Estimated by a model fitted to DFT

Task: estimate the ML-estimated r²SCAN+rVV10 result for I4/mmm TiGa3(001) on Fm-3m PtIn2(110).
Answer: work of separation 2.25 J/m²

Q: What does ML-estimated r²SCAN+rVV10 give for Al(111) on SrMoO4(112) (scheelite structure) (remark: this method failed a lab check: a work of adhesion's change between two substrates)?
A: The work of separation is 0.7 J/m².

Q: What does ML-estimated r²SCAN+rVV10 give for a film of YGa2 (10-11) on TaAs2 (20-1)?
A: The work of separation is 2.11 J/m².

Task: estimate the ML-estimated r²SCAN+rVV10 result for a film of NbTe4 (100) on Sr4As2O (001) (remark: this method failed a lab check: work of separation).
Answer: work of separation 0.9 J/m²

Q: What does ML-estimated r²SCAN+rVV10 give for a film of PtIn2 (111) on TaRu (111)?
A: The work of separation is 3.83 J/m².

Q: What does ML-estimated r²SCAN+rVV10 give for the N-terminated ε-TaN-structured TaN (11−21)–Li (110) interface (remark: this method has passed no lab check, and failed one on pairs that react)?
A: The work of separation is 2.55 J/m².

Q: What does ML-estimated r²SCAN+rVV10 give for a film of RbDyS2 (0001) on cubic ZrO2 (111)?
A: The work of separation is 0.2 J/m².

Q: What does ML-estimated r²SCAN+rVV10 give for the Zr-terminated ZrB2 (0001)–Y (0001) interface (remark: this method has passed no lab check, and failed one on pairs that react)?
A: The work of separation is 2.95 J/m².

Task: estimate the ML-estimated r²SCAN+rVV10 result for I41md NbAs(101) on Cmcm HfTe5(010).
Answer: work of separation 0.7 J/m²

Task: estimate the ML-estimated r²SCAN+rVV10 result for F-43m GaP(110) on Ia-3 Dy2O3(110).
Answer: work of separation 1.41 J/m²

Task: estimate the ML-estimated r²SCAN+rVV10 result for a film of YAg (110) on Sr2NI (0001) (remark: this method failed a lab check: work of separation).
Answer: work of separation 0.45 J/m²

Q: What does ML-estimated r²SCAN+rVV10 give for a film of YNi2 (110) on Ti9Se2 (100)?
A: The work of separation is 3.87 J/m².

Q: What does ML-estimated r²SCAN+rVV10 give for a film of BeO2H2 (001) on CaBr2 (110)?
A: The work of separation is 0.55 J/m².

Q: What does ML-estimated r²SCAN+rVV10 give for a film of YB2 (11-20) on CuAlS2 (101) (remark: this method failed a lab check: work of separation)?
A: The work of separation is 1.95 J/m².

Q: What does ML-estimated r²SCAN+rVV10 give for R-3m Sr2NBr(0001) on C2/c BiO2(111)?
A: The work of separation is 0.8 J/m².

Task: estimate the ML-estimated r²SCAN+rVV10 result for Pb(111) on CoSi(001) (FeSi structure) (remark: this method has passed no lab check, and failed one on pairs that react).
Answer: work of separation 1.62 J/m²